ML-r2SCAN+rVV10 with HSE06 band edges gives the Ta2Se/single-layer HfSe2 contact (remark: this method failed a lab check) an electron barrier of 0.18 eV.